Surrogate-model predictions for known or invented materials.

ML-HSE06 + spin-orbit coupling run on GaAsSb (Sb fraction 0.875)/InAlAs (In fraction 0.8125) heterojunction (substrate: InP₀.₇₅Sb₀.₂₅(001)) (remark: this method failed a lab check) finished: VBO (GaAs₀.₁₂₅Sb₀.₈₇₅ relative to In₀.₈₁₂₅Al₀.₁₈₇₅As) = 0.65 eV
ML-HSE06 + spin-orbit coupling run on InAs/InAlSb (In fraction 0.375) heterojunction (substrate: InP(001)) (remark: this method failed a lab check) finished: VBO (InAs relative to In₀.₃₇₅Al₀.₆₂₅Sb) = -0.60 eV
ML-HSE06 + spin-orbit coupling run on ZnS₀.₁₈₇₅Se₀.₂₅Te₀.₅₆₂₅/In₀.₈₇₅Al₀.₁₂₅As₀.₈₁₂₅P₀.₁₈₇₅ heterojunction (substrate: InP(001)) (remark: this method failed a lab check) finished: VBO (ZnS₀.₁₈₇₅Se₀.₂₅Te₀.₅₆₂₅ relative to In₀.₈₇₅Al₀.₁₂₅As₀.₈₁₂₅P₀.₁₈₇₅) = -0.27 eV
ML-HSE06 + spin-orbit coupling run on In₀.₉₃₇₅Ga₀.₀₆₂₅As₀.₉₃₇₅Sb₀.₀₆₂₅/AlSbP (P fraction 0.625) heterojunction (substrate: InAs(001)) (remark: this method failed a lab check) finished: VBO (In₀.₉₃₇₅Ga₀.₀₆₂₅As₀.₉₃₇₅Sb₀.₀₆₂₅ relative to AlSb₀.₃₇₅P₀.₆₂₅) = 0.10 eV
ML-HSE06 + spin-orbit coupling run on AlAs/GaAs0.5P0.5 on GaAs(001) (remark: this method failed a lab check) finished: VBO (AlAs relative to GaAs₀.₅P₀.₅) = -0.44 eV
ML-HSE06 + spin-orbit coupling run on Si0.96875Sn0.03125/Si0.65625Ge0.34375 on Si(110) (remark: this method failed a lab check) finished: VBO (Si₀.₉₆₈₇₅Sn₀.₀₃₁₂₅ relative to Si₀.₆₅₆₂₅Ge₀.₃₄₃₇₅) = -0.23 eV
ML-HSE06 + spin-orbit coupling run on CdS₀.₀₆₂₅Se₀.₃₁₂₅Te₀.₆₂₅/ZnCdTe (Zn fraction 0.3125) heterojunction (substrate: In₀.₆₂₅Al₀.₃₇₅Sb(001)) (remark: this method failed a lab check) finished: VBO (CdS₀.₀₆₂₅Se₀.₃₁₂₅Te₀.₆₂₅ relative to Zn₀.₃₁₂₅Cd₀.₆₈₇₅Te) = -0.19 eV
ML-HSE06 + spin-orbit coupling run on InGaAs (In fraction 0.5)/GaAs heterojunction (substrate: InP(001)) (remark: this method failed a lab check) finished: VBO (In₀.₅Ga₀.₅As relative to GaAs) = -0.16 eV
ML-HSE06 + spin-orbit coupling run on ZnSeTe (Te fraction 0.5)/GaAsP (P fraction 0.0625) heterojunction (substrate: GaAs(001)) (remark: this method failed a lab check) finished: VBO (ZnSe₀.₅Te₀.₅ relative to GaAs₀.₉₃₇₅P₀.₀₆₂₅) = -0.14 eV
ML-HSE06 + spin-orbit coupling run on GaAs/GeSn (Sn fraction 0.125) heterojunction (substrate: Ge(110)) (remark: this method failed a lab check) finished: VBO (GaAs relative to Ge₀.₈₇₅Sn₀.₁₂₅) = -0.86 eV
ML-HSE06 + spin-orbit coupling run on Hg0.5Zn0.5Te/In0.875Al0.125Sb on InSb(110) (remark: this method failed a lab check) finished: VBO (Hg₀.₅Zn₀.₅Te relative to In₀.₈₇₅Al₀.₁₂₅Sb) = -0.25 eV
ML-HSE06 + spin-orbit coupling run on GaAs0.125Sb0.875/Hg0.3125Mg0.6875Se on GaSb(001) (remark: this method failed a lab check) finished: VBO (GaAs₀.₁₂₅Sb₀.₈₇₅ relative to Hg₀.₃₁₂₅Mg₀.₆₈₇₅Se) = 1.56 eV
ML-HSE06 + spin-orbit coupling run on In₀.₆₂₅Ga₀.₃₇₅As₀.₅₆₂₅Sb₀.₄₃₇₅/InAs heterojunction (substrate: GaSb(001)) (remark: this method failed a lab check) finished: VBO (In₀.₆₂₅Ga₀.₃₇₅As₀.₅₆₂₅Sb₀.₄₃₇₅ relative to InAs) = 0.33 eV
ML-HSE06 + spin-orbit coupling run on In₀.₈₇₅Al₀.₁₂₅As₀.₄₃₇₅Sb₀.₅₆₂₅/GaAsSb (Sb fraction 0.875) heterojunction (substrate: InAs(001)) (remark: this method failed a lab check) finished: VBO (In₀.₈₇₅Al₀.₁₂₅As₀.₄₃₇₅Sb₀.₅₆₂₅ relative to GaAs₀.₁₂₅Sb₀.₈₇₅) = -0.09 eV
ML-HSE06 + spin-orbit coupling run on InGaAs (In fraction 0.375)/GaPSb (Sb fraction 0.4375) heterojunction (substrate: GaAs(001)) (remark: this method failed a lab check) finished: VBO (In₀.₃₇₅Ga₀.₆₂₅As relative to GaP₀.₅₆₂₅Sb₀.₄₃₇₅) = -0.17 eV
ML-HSE06 + spin-orbit coupling run on In0.125Ga0.875As0.6875P0.3125/MgTe on GaAs(001) (remark: this method failed a lab check) finished: VBO (In₀.₁₂₅Ga₀.₈₇₅As₀.₆₈₇₅P₀.₃₁₂₅ relative to MgTe) = 0.22 eV
ML-HSE06 + spin-orbit coupling run on ZnTe/InAlAs (In fraction 0.875) heterojunction (substrate: InP(001)) (remark: this method failed a lab check) finished: VBO (ZnTe relative to In₀.₈₇₅Al₀.₁₂₅As) = 0.07 eV
ML-HSE06 + spin-orbit coupling run on InAsP (P fraction 0.6875)/GaSb heterojunction (substrate: InP(001)) (remark: this method failed a lab check) finished: VBO (InAs₀.₃₁₂₅P₀.₆₈₇₅ relative to GaSb) = -1.06 eV
ML-HSE06 + spin-orbit coupling run on Ge/HgZnS (Hg fraction 0.375) heterojunction (substrate: InP(001)) (remark: this method failed a lab check) finished: VBO (Ge relative to Hg₀.₃₇₅Zn₀.₆₂₅S) = 1.39 eV
ML-HSE06 + spin-orbit coupling run on In₀.₃₁₂₅Al₀.₆₈₇₅As₀.₁₈₇₅Sb₀.₈₁₂₅/AlAsSb (Sb fraction 0.25) heterojunction (substrate: InAs₀.₄₃₇₅P₀.₅₆₂₅(001)) (remark: this method failed a lab check) finished: VBO (In₀.₃₁₂₅Al₀.₆₈₇₅As₀.₁₈₇₅Sb₀.₈₁₂₅ relative to AlAs₀.₇₅Sb₀.₂₅) = 0.57 eV
ML-HSE06 + spin-orbit coupling run on In0.75Al0.25As/Hg0.25Cd0.75Se on Hg0.5Mg0.5Se(110) (remark: this method failed a lab check) finished: VBO (In₀.₇₅Al₀.₂₅As relative to Hg₀.₂₅Cd₀.₇₅Se) = 0.49 eV
ML-HSE06 + spin-orbit coupling run on InGaP (In fraction 0.625)/AlAsSb (Sb fraction 0.375) heterojunction (substrate: ZnS₀.₅Se₀.₅(110)) (remark: this method failed a lab check) finished: VBO (In₀.₆₂₅Ga₀.₃₇₅P relative to AlAs₀.₆₂₅Sb₀.₃₇₅) = -0.60 eV
ML-HSE06 + spin-orbit coupling run on In₀.₃₁₂₅Ga₀.₆₈₇₅As₀.₁₂₅Sb₀.₈₇₅/InP heterojunction (substrate: In₀.₈₁₂₅Al₀.₁₈₇₅As(001)) (remark: this method failed a lab check) finished: VBO (In₀.₃₁₂₅Ga₀.₆₈₇₅As₀.₁₂₅Sb₀.₈₇₅ relative to InP) = 1.06 eV
ML-HSE06 + spin-orbit coupling run on Al0.5625Ga0.4375P/AlAs0.3125P0.6875 on GaP(001) (remark: this method failed a lab check) finished: VBO (Al₀.₅₆₂₅Ga₀.₄₃₇₅P relative to AlAs₀.₃₁₂₅P₀.₆₈₇₅) = -0.02 eV